Within ML-RPBE, a (10-14)-oriented surface of La6Rh2PtN [R3] is found to have a sulfur adsorption energy calculated with the RPBE functional of -3.1 eV. The (01-12) surface of Sr7Al6HfO18 [R-3] was studied in ML-RPBE, where its nitrogen adsorption energy calculated with the RPBE functional equals 1.4 eV. Within an ML model of the study of adsorption in HSE06+D4 (starting from r²SCAN+rVV10's structures), the (0001) surface of BaIrO3 [R-3m] is found to have an adsorption energy of hydrogen from HSE06 with the D4 dispersion correction of -0.9 eV. A (111)-oriented surface of Ba2Pd4ZnAs3 [P-4m2] was studied in ML-RPBE, where its RPBE adsorption energy of CO equals -0.8 eV.